Estimates for ideal, clean interfaces

Crystal, Method, Remark, Ideal work of separation [J/m^2]
YMg(111) on SrMg₂Sb₂(0001), ML-estimated r²SCAN+rVV10, this method failed a lab check: work of separation, 1.61
Cu₃Au(100) on barium stannate (100), ML-estimated r²SCAN+rVV10, this method failed a lab check: work of separation, 1.92
Fd-3m SrPd2(100) on P4/nmm LaSF(001), ML-estimated r²SCAN+rVV10, this method failed a lab check: work of separation, 1.49
P-6m2 NbN(10-10) on Fm-3m Co2MnAl(100), ML-estimated r²SCAN+rVV10, -, 4.04